Predictions of a model fitted to DFT for known or invented materials

At the ML-r2SCAN+rVV10 level, C14H14ZnN4Se2 in P21/c, monoclinic shows a predicted electronic band gap of 3.06 eV. According to ML-r2SCAN, Na4Tl3FeO8 in R-3m, rhombohedral has a me* of 0.33 m₀. At the ML-r2SCAN+rVV10 level, amorphous Ge68Lu19Se13 (remark: a learned potential made the glass) shows a formation energy relative to the pure elements of -0.33 eV/atom. According to ML-r2SCAN, a Nb3Co/a-SiO2 gate stack (remark: a learned potential made the glass; this method failed a lab check) has an effective work function of 3.93 eV. According to ML-r2SCAN, ScAg2Al3(21-31) in P6/mmm, hexagonal has a workfunction of 4.28 eV. According to ML-r2SCAN, SrIr2B2 in Fddd (remark: without LO-TO splitting) has a highest phonon wavenumber at q = 0 (without LO–TO splitting) of 793 cm^-1. At the ML-DD-RSH-CAM level, Ta_Hg in ordered Hg0.25Cd0.75Te in P-43m, cubic (remark: further charges may be stable) shows an acceptor ionization energy (0/−) of 1.90 eV. According to ML-r2SCAN+U and HSE06, MnInF5 in C2/c, monoclinic has a static εr of 8.4. At the ML-r2SCAN+rVV10 level, ScPaS4 in C2/m, monoclinic shows a hole effective mass of 0.92 m₀. According to ML-r2SCAN, Rh3V in P63/mmc has a plasma energy ħω_p of 4.70 eV. According to ML-HSE06, N_i in Ca7GeN6 in Pbcn, orthorhombic (remark: further charges may be stable) has a (+/0) CTL above the VBM of 1.24 eV. At the ML-r2SCAN+rVV10 level, Y3ThPt4 in R-3m, rhombohedral shows a predicted electronic band gap of 0.00 eV. At the ML-r2SCAN level, the (001) surface of NbRu5Si4 in P4/mmm shows an E_surf of 2.14 J/m2. According to ML-r2SCAN, crystalline Ta3WN4 on amorphous Al2O3 (remark: a learned potential made the glass; this method failed a lab check) has an effective work function of 5.01 eV. According to ML-r2SCAN+rVV10, melt-quenched amorphous AlON (42.9 at.% Al, 42.9 at.% O and 14.3 at.% N) (remark: a learned potential made the glass) has a ρ of 3.11 g/cm3. According to ML-r2SCAN, Al and Ir on each other's sites in Ir2Al9 in P21/c (charge: 0) has a close anti-site pair energy of 2.42 eV. According to an ML model of the study of adsorption in HSE06+D4 (starting from r2SCAN's structures), CsK2IrH6(110) in Fm-3m, cubic has a ΔE_ads(OH) at the HSE06-D4 level of 0.23 eV. According to ML-r2SCAN+rVV10, Ti-terminated tetragonal perovskite-type PbTiO3 (100) covered by Mg (0001) (remark: this method failed a lab check) has an ideal work of separation of 1.20 J/m2. According to ML-r2SCAN, CuNi3Se4 in P-4m2, tetragonal has a bulk modulus of 80 GPa. At the ML-r2SCAN, averaged at 300 K, over all directions level, Hf2In3Cl4F9 in R-3c, rhombohedral shows an avg. mh* of 3.09 m₀. At the ML-r2SCAN level, La2W3O12 in P-421m shows a static εr of 7.5. At the ML-r2SCAN level, PuPdSn(10-10) in P63/mmc, hexagonal shows an E_surf of 1.26 J/m2. According to ML-r2SCAN+rVV10, P63/mmc Ti2AlN(0001) on I-42d AgAlSe2(103) (remark: this method failed a lab check) has an ideal work of separation of 2.87 J/m2. At the ML-r2SCAN with HSE06 band edges level, C_N in MgZn2N2 in P-3m1, trigonal (Δμ at the growth limit of lowest defect ΔHf) (remark: further charges may be stable) shows a defect formation enthalpy with the Fermi energy at midgap of 2.99 eV.